non-crystalline (SnO2)0.735(ZnO)0.184(Ga2O3)0.081 was studied in ML-r²SCAN+rVV10 (remark: a learned potential made the glass), where its formation energy E_f equals -1.8 eV atom⁻¹.
Within ML-r²SCAN+rVV10, non-crystalline Hf0.53Al0.47O1.156N0.406 (remark: a learned potential made the glass) is found to have a formation energy E_f of -2.9 eV atom⁻¹.
Within ML-r²SCAN+rVV10, non-crystalline (SiO2)0.615(CaO)0.268(P2O5)0.078(B2O3)0.039 (remark: a learned potential made the glass) is found to have a formation energy E_f of -3.0 eV atom⁻¹.
Within ML-r²SCAN+rVV10, non-crystalline (TeO2)0.947(Ga2O3)0.053 (remark: a learned potential made the glass) is found to have a formation energy E_f of -1.2 eV atom⁻¹.
a-W59Al26B15 was studied in ML-r2SCAN meta-GGA (remark: a learned potential made the glass), where its formation energy E_f equals 0.2 eV atom⁻¹.
amorphous K74Si26 oxide was studied in ML-r²SCAN+rVV10 (remark: a learned potential made the glass), where its formation energy E_f equals -2.4 eV atom⁻¹.
Within ML-r²SCAN+rVV10, non-crystalline Ta0.37Zr0.33Al0.3O1.285N0.5 (remark: a learned potential made the glass) is found to have a formation energy E_f of -2.7 eV atom⁻¹.
Within ML-r²SCAN+rVV10, non-crystalline Si10C73H17 (at.%, density 2.151 g/cm³) (remark: a learned potential made the glass) is found to have a formation energy E_f of 0.4 eV atom⁻¹.
Within ML-r²SCAN+rVV10, amorphous Al91Zr9 oxynitride with 5% N (remark: a learned potential made the glass) is found to have a formation energy E_f of -3.2 eV atom⁻¹.
Within ML-r²SCAN+rVV10, amorphous Si62Ca14P12Zn12 oxide (remark: a learned potential made the glass) is found to have a formation energy E_f of -2.8 eV atom⁻¹.
non-crystalline (Nb2O5)0.97(Ta2O5)0.03 was studied in ML-r²SCAN+rVV10 (remark: a learned potential made the glass), where its formation energy E_f equals -2.8 eV atom⁻¹.
non-crystalline (HfO2)0.702(SrO)0.251(Al2O3)0.047 was studied in ML-r²SCAN+rVV10 (remark: a learned potential made the glass), where its formation energy E_f equals -3.6 eV atom⁻¹.